Be4O7PbRa (No. 216) by ML-DFT-r2SCAN => formation energy -2.47 eV/atom
In0.1875Al0.3125Ga0.5P/In0.125Al0.875P, pseudomorphic on GaAs(001) by ML-HSE06 + SOC (remark: this method failed a lab check) => hole barrier from the first layer into the second 0.30 eV
amorphous Al2Si2O7 on monolayer WSe2 by ML-r2SCAN with hybrid band edges (remark: a learned potential made the glass; this method failed a lab check) => electron barrier 1.73 eV
Ag2MgS8W3 (No. 4) by ML-DFT-HSE06 => predicted band gap 1.73 eV
NaInO2 (R-3m) by ML-DFT-r2SCAN => static dielectric constant 9.6
wolframite-type indium niobate, migration of the indium vacancy, ion charge: 3, path: the easiest by ML-r2SCAN on a learned potential's paths => migration barrier 2.34 eV
InGaP2(001)–CoSn2 interface by ML-DFT-r2SCAN => interface energy 0.61 J/m²
PtBiSb (C2/c) by ML-r2SCAN+rVV10 => bulk modulus 106 GPa
indium tin gallium oxide glass (Sn/(In+Sn+Ga) = 0.35, Ga/(In+Sn+Ga) = 0.21) by ML-r2SCAN+rVV10 (remark: a learned potential made the glass) => density 6.50 g/cm³
CuGdKO3 (No. 71), T = 300 K by ML-r2SCAN+U => isotopically pure lattice thermal conductivity 5.0 W/(m K)
titanium (No. 194), single chromium impurity atom by ML-DFT-r2SCAN => heat of solution from its element 0.58 eV
Au2Zn11 (No. 217) by ML-DFT-r2SCAN => shear modulus 48.0 GPa